Predictions of a model fitted to DFT for real and hypothetical materials (not first-principles results)

Task: estimate the ML-HSE06 result for a nitrogen vacancy defect (VN) in C<sub>13</sub>H<sub>7</sub>N<sub>3</sub>Se (#4) (remark: further charges may be stable).
Answer: (0/1-) charge transition level above the VBM 2.0 eV

Task: estimate the ML-HSE06 result for BCr<sub>2</sub>O<sub>6</sub> (#65).
Answer: estimated VBM–CBM gap 0.0 eV

Q: What does ML-r²SCAN give for a Fe<sub>3</sub>In/Al<sub>2</sub>O<sub>3</sub> stack (remark: a learned potential made the glass)?
A: The work of separation with slabs frozen at the interface geometry is 0.5 J/m^2.

Task: estimate the ML-HSE06 result for Li<sub>7</sub>GaNb<sub>2</sub>O<sub>10</sub> (#2).
Answer: high-frequency relative permittivity 3.7

Q: What does ML-r²SCAN give for a (100)-oriented Sr<sub>2</sub>OTe surface (#122)?
A: The ionisation energy is 3.8 eV.

Task: estimate the ML-r2SCAN+rVV10 result for TiNbNi<sub>4</sub>MoPt<sub>4</sub> (#10).
Answer: bulk modulus B<sub>0</sub> 252 GPa

Task: estimate the ML-r²SCAN result for a (10-1)-oriented Hg<sub>2</sub>Te<sub>2</sub>O<sub>7</sub> surface (#3).
Answer: specific surface energy 0.5 J/m^2

Task: estimate the ML-r2SCAN+rVV10 result for Ca<sub>4</sub>Sb<sub>2</sub>O(001) with a RbO(001) overlayer (remark: this method failed a lab check).
Answer: work of separation 0.2 J/m^2

Task: estimate the ML-r2SCAN+rVV10 result for amorphous aluminum yttrium hafnium oxide (Al<sub>0.86</sub>Y<sub>0.1</sub>Hf<sub>0.04</sub>O<sub>1.52</sub>) (remark: a learned potential made the glass).
Answer: E 151 GPa

Q: What does ML-r²SCAN give for BaCaSn<sub>4</sub> (#166)?
A: The bulk modulus B<sub>0</sub> is 38 GPa.

Q: What does ML-r2SCAN+U+rVV10 give for CaNi<sub>3</sub>O<sub>6</sub> (#176)?
A: The G-modulus is 58 GPa.

Task: estimate the ML-vdW-DF-cx result for CaNb<sub>2</sub>Ir<sub>2</sub> (#164).
Answer: formation enthalpy -0.4 eV atom⁻¹

Q: What does ML-r²SCAN give for Ti<sub>6</sub>AlIn (#225)?
A: The G-modulus is 60 GPa.

Task: estimate the ML-r²SCAN result for Cs2Te6PdAu7 (R3m).
Answer: ħω_p 1.8 eV

Q: What does ML-r2SCAN+rVV10 with HSE06 band edges give for Pm-3m CsPbBr3(110) on Pnma SnSe(100)?
A: The valence-band offset (CsPbBr<sub>3</sub> minus SnSe) is -0.4 eV.

Q: What does ML-r2SCAN+rVV10 with HSE06 band edges give for a BaCu<sub>2</sub>O<sub>2</sub>(001)/SrTiN<sub>2</sub>(001) heterostructure?
A: The valence-band offset (BaCu<sub>2</sub>O<sub>2</sub> minus SrTiN<sub>2</sub>) is -0.7 eV.